Estimated by a model fitted to DFT

crystal  method  remark  work of separation [J/m²]
Ta (110) [Im-3m] on CoSn2 (110) [I4/mcm]  ML-predicted r²SCAN+rVV10  -  3.28
Ag (111) [Fm-3m] on Ir (100) [Fm-3m]  ML-predicted r²SCAN+rVV10  -  3.52
PbSe (100) [Fm-3m] on LaOBr (001) [P4/nmm]  ML-predicted r²SCAN+rVV10  -  0.44
LiPb (10-11) [R-3m] on YF3 (101) [Pnma]  ML-predicted r²SCAN+rVV10  this method failed a lab check: work of separation  0.8
Fm-3m Ca(100) on P213 PtAl(100)  ML-predicted r²SCAN+rVV10  -  2.25
AuZn (110) [Pm-3m] on Al (100) [Fm-3m]  ML-predicted r²SCAN+rVV10  -  2.18
OsSi (100) [P2_13] on Ta3I7 (001) [Cmce]  ML-predicted r²SCAN+rVV10  -  0.93
BaCl2 (100) [Pnma] on SiO2 (001) [I-42d]  ML-predicted r²SCAN+rVV10  -  1.53
V3Sb (110) [Pm-3n] on Ta (100) [Im-3m]  ML-predicted r²SCAN+rVV10  -  5.03
TaAs (001) [I4_1md] on YNi2 (110) [Fd-3m]  ML-predicted r²SCAN+rVV10  -  4.6
In (101) [I4/mmm] on Pt (110) [Fm-3m]  ML-predicted r²SCAN+rVV10  -  3.77
NiSi2 (111) [Fm-3m] on HfIr3 (100) [Pm-3m]  ML-predicted r²SCAN+rVV10  -  4.83